A fitted model's guesses for real and hypothetical materials.

a-Si0.87Al0.13OxNy (N/(N+O) = 0.32); ML-r2SCAN+rVV10 (remark: a learned potential made the glass); Young's modulus: 129 GPa
a-S17Sb4Te79; ML-r2SCAN+rVV10 (remark: a learned potential made the glass); Young's modulus: 18.8 GPa
a-Sb29Se28Si43; ML-r2SCAN+rVV10 (remark: a learned potential made the glass); Young's modulus: 40.2 GPa
amorphous Y42Si13Te45; ML-r2SCAN+rVV10 (remark: a learned potential made the glass); Young's modulus: 44.9 GPa
Cr41Fe46Hf13 metallic glass; ML-DFT-r2SCAN (remark: a learned potential made the glass; the modulus is about 15% above a fully relaxed glass's); Young's modulus: 115 GPa
a-H8N52Zr40 (density 2.552 g/cm³); ML-r2SCAN+rVV10 (remark: a learned potential made the glass); Young's modulus: 185 GPa
amorphous Zr28Si27Y23Al22 oxide; ML-r2SCAN+rVV10 (remark: a learned potential made the glass); Young's modulus: 111 GPa
a-Au46P28Si26; ML-DFT-r2SCAN (remark: a learned potential made the glass; the modulus is about 15% above a fully relaxed glass's); Young's modulus: 69 GPa